Machine-learning estimates, not calculations

compound & space group & case & functional & binding energy of the complex ((Fe_Hf-Sc_Hf) (q = -2) from Fe_Hf (q = -1) + Sc_Hf (q = -1), positive if bound) [eV] \\
\hline
HfO2 & Pca2_1, no. 29 & (Sc_Hf–Fe_Hf) defect complex & estimated HSE06 hybrid DFT & -0.12 \\